Properties predicted by machine learning for possibly hypothetical materials:

Within ML-r²SCAN with hybrid band edges, 4H-SiC with a P0.8Ga0.2O2.3 overlayer (remark: a learned potential made the glass; this method failed a lab check) is found to have an electron barrier of 3.92 eV. The N(i) defect in zinc germanium nitride (ZnGeN2) in Pna2_1 was studied in ML-r²SCAN with HSE06 band edges (remark: further charges may be stable), where its transition level above valence band (+1/0) equals 1.70 eV. Within ML-HSE06+SOC, the Ga0.3125In0.6875P–Ga0.875In0.125As heterointerface, strained to InP (001) (remark: this method failed a lab check) is found to have an electron barrier from the first layer into the second of -0.26 eV. Within ML-r2SCAN meta-GGA, a stack with a mixed oxide of lutetium (75%) and neodymium (25%) between amorphous SiO2 and amorphous HfO2 (remark: a learned potential made the glass; this method failed a lab check; the HfO2 is largely crystalline) is found to have a threshold shift of -0.326 V. The (100) facet of Ga2Ni6Rh in C2/m was studied in ML-r2SCAN meta-GGA, where its surface energy equals 2.05 J/m². the In0.1875Al0.8125As0.625P0.375–ZnTe0.1875Se0.8125 heterointerface, strained to GaSb (001) was studied in ML-HSE06+SOC (remark: this method failed a lab check), where its hole barrier from the first layer into the second equals 0.16 eV. The (210) facet of ordered CaIn0.8Al0.2 in P4/mmm was studied in ML-r2SCAN meta-GGA, where its surface energy equals 0.78 J/m². Within ML-r2SCAN meta-GGA, BaMgBe4P4 in I-4m2 is found to have an estimated band gap of 0.77 eV. Within ML-r2SCAN meta-GGA, the NiBi2–AlN (0001) interface is found to have an interface energy of 2.01 J/m². The P(Tl) defect in NASICON-type TlTi2(PO4)3 was studied in ML-HSE06 hybrid DFT (remark: further charges may be stable), where its transition level above valence band (0/-1) equals 3.60 eV. Within ML-r²SCAN+rVV10 with HSE06 band edges, P63/mmc Ti3SiC2(0001) on R-3 ZnSnF6(01-12) (remark: this method failed a lab check) is found to have an electron barrier of 0.21 eV. Within ML-r2SCAN meta-GGA, ordered Mg0.25Zn0.75O in Pmn2_1 (absolute temperature 300 K) is found to have an isotopically pure lattice thermal conductivity of 28.9 W/(m K). Within ML-r2SCAN meta-GGA, the HfO2–AlTc interface (remark: a learned potential made the glass) is found to have a unrelaxed work of separation of 2.31 J/m². Within ML-r²SCAN+rVV10 with HSE06 band edges, the Cd (10-10)/monolayer α-In2Se3 (tetrahedral In down) junction (remark: this method failed a lab check) is found to have an electron barrier of 0.15 eV. Within an ML model of the study of adsorption in HSE06 (starting from r²SCAN's structures), the (102) facet of BaPd2Sn in Pmmn is found to have an adsorption energy of CO by HSE06 of -1.31 eV. Sc3Pa3S8O4 in R3c was studied in ML-r²SCAN+U, where its formation energy equals -2.63 eV per atom.